# Machine-learning estimates

a-Ti0.77W0.23Ox / ML-r2SCAN+rVV10 (remark: a learned potential made the glass) / density: 4.65 g cm⁻³